Estimates for ideal, clean interfaces

rhombohedral HgIn(101̄4) on a cubic ZnTe(110) substrate / surrogate r2SCAN+rVV10 (remark: this method failed a lab check: work of separation) / work per unit area to separate the interface into two free surfaces 0.6 J m-2
orthorhombic Ti₆Ge₅(010) on a trigonal Pr₂O₂S(011̄1) substrate / surrogate r2SCAN+rVV10 (remark: this method failed a lab check: work of separation) / work per unit area to separate the interface into two free surfaces 1.1 J m-2
rhombohedral YOF(0001) on a trigonal Te(101̄0) substrate / surrogate r2SCAN+rVV10 / work per unit area to separate the interface into two free surfaces 0.2 J m-2
R-3c LaCuO3(11-20) on Pm-3m NbIr3(110) / surrogate r2SCAN+rVV10 / work per unit area to separate the interface into two free surfaces 4.2 J m-2
trigonal Ta₂C(011̄1) on a cubic ZrW₂(110) substrate / surrogate r2SCAN+rVV10 / work per unit area to separate the interface into two free surfaces 4.4 J m-2
orthorhombic Ga(100) on a trigonal CaMg₂As₂(0001) substrate / surrogate r2SCAN+rVV10 (remark: this method failed a lab check: work of separation) / work per unit area to separate the interface into two free surfaces 1 J m-2
Fd-3m LaMg2(111) on P63mc AlN(0001)A / surrogate r2SCAN+rVV10 (remark: this method failed a lab check: work of separation) / work per unit area to separate the interface into two free surfaces 3.6 J m-2
trigonal Ti₆O(0001) on a hexagonal Ta₅N₆(0001) substrate / surrogate r2SCAN+rVV10 / work per unit area to separate the interface into two free surfaces 3.1 J m-2
tetragonal Nb₄O₅(201) on a hexagonal Pr(0001) substrate / surrogate r2SCAN+rVV10 / work per unit area to separate the interface into two free surfaces 2.2 J m-2
W(110) [Im3̄m] on a cubic DyH₂(110) substrate / surrogate r2SCAN+rVV10 / work per unit area to separate the interface into two free surfaces 2.6 J m-2
tetragonal WSi₂(110) on a hexagonal MnAs(101̄0) substrate / surrogate r2SCAN+rVV10 / work per unit area to separate the interface into two free surfaces 2 J m-2
R-3c InF3(0001) on R-3m CdCl2(0001) / surrogate r2SCAN+rVV10 / work per unit area to separate the interface into two free surfaces 0.2 J m-2
cubic ScPd₃(111) on a rhombohedral Sb₂Te₃(0001) substrate / surrogate r2SCAN+rVV10 (remark: this method failed a lab check: work of separation) / work per unit area to separate the interface into two free surfaces 1.5 J m-2
P3121 BeF2(10-10) on C2/m HgCdO2(11-1) / surrogate r2SCAN+rVV10 / work per unit area to separate the interface into two free surfaces 1 J m-2
Fm-3m Cu(111) on P-6m2 WN(10-10) / surrogate r2SCAN+rVV10 / work per unit area to separate the interface into two free surfaces 2 J m-2
orthorhombic SrHfO₃(010) on a cubic TiCoSb(100) substrate / surrogate r2SCAN+rVV10 / work per unit area to separate the interface into two free surfaces 1.6 J m-2
YSi(010) (CrB structure)–Co(0001) interface / surrogate r2SCAN+rVV10 (remark: this method has passed no lab check, and failed one on pairs that react) / reversible work per unit area to separate the interface into two free surfaces 2.7 J m-2
orthorhombic Pd₂B(110) on an orthorhombic HfGe₂(001) substrate / surrogate r2SCAN+rVV10 / work per unit area to separate the interface into two free surfaces 2.3 J m-2
hexagonal ThIr₅(0001) on a tetragonal IrO₂(101) substrate / surrogate r2SCAN+rVV10 / work per unit area to separate the interface into two free surfaces 4 J m-2
hexagonal Be(101̄0) on a tetragonal Ga₂AsP(112) [zincblende (110)] substrate / surrogate r2SCAN+rVV10 (remark: this method failed a lab check: work of separation) / work per unit area to separate the interface into two free surfaces 1.5 J m-2
cubic SmRh(100) on a tetragonal Zr₂Si(001) substrate / surrogate r2SCAN+rVV10 / work per unit area to separate the interface into two free surfaces 4.9 J m-2
Im-3m Nb(110) on I4122 CdAs2(110) / surrogate r2SCAN+rVV10 (remark: this method failed a lab check: work of separation) / work per unit area to separate the interface into two free surfaces 2.5 J m-2
orthorhombic Ba₅Sb₄(100) on a tetragonal MgSb₂O₆(100) substrate / surrogate r2SCAN+rVV10 / work per unit area to separate the interface into two free surfaces 1.6 J m-2
NbB(010) (CrB structure)–Be(0001) interface / surrogate r2SCAN+rVV10 (remark: this method has passed no lab check, and failed one on pairs that react) / reversible work per unit area to separate the interface into two free surfaces 4 J m-2
cubic ScAl₃(100) on a cubic SmRh(110) substrate / surrogate r2SCAN+rVV10 / work per unit area to separate the interface into two free surfaces 2.9 J m-2
CeO₂(111) (fluorite structure)–NiAl(110) interface / surrogate r2SCAN+rVV10 (remark: this method failed a lab check: a work of adhesion's change between two substrates) / reversible work per unit area to separate the interface into two free surfaces 1.6 J m-2
tetragonal MnPt(101) on a cubic Co(111) substrate / surrogate r2SCAN+rVV10 / work per unit area to separate the interface into two free surfaces 4 J m-2
Fm-3m YP(100) on Fm-3m RbI(100) / surrogate r2SCAN+rVV10 (remark: this method failed a lab check: work of separation) / work per unit area to separate the interface into two free surfaces 0.3 J m-2
cubic NdSe(100) on a tetragonal MgGeAs₂(110) substrate / surrogate r2SCAN+rVV10 (remark: this method failed a lab check: work of separation) / work per unit area to separate the interface into two free surfaces 1.1 J m-2
P-6m2 LiPd(10-10) on Imma BaPbO3(001) / surrogate r2SCAN+rVV10 (remark: this method failed a lab check: work of separation) / work per unit area to separate the interface into two free surfaces 2.4 J m-2
tetragonal In₂S₃(001) on a cubic SrTiO₃(100) substrate / surrogate r2SCAN+rVV10 / work per unit area to separate the interface into two free surfaces 1 J m-2
Pm-3m NbIr3(111) on Pmc21 AlInN2(010) [wurtzite (10-10)] / surrogate r2SCAN+rVV10 (remark: this method failed a lab check: work of separation) / work per unit area to separate the interface into two free surfaces 2.8 J m-2